InAlAs (In content 31.25%)/HgZnSe (Hg content 6.25%) interface on MgS0.6875Se0.3125(110) by ML-HSE06 + SOC (remark: this method failed a lab check) → conduction band offset (second layer relative to the first layer) -0.46 eV
InGaP (In content 68.75%)/Al0.5Ga0.5As0.6875P0.3125 interface on GaAs(001) by ML-HSE06 + SOC (remark: this method failed a lab check) → conduction band offset (second layer relative to the first layer) 0.25 eV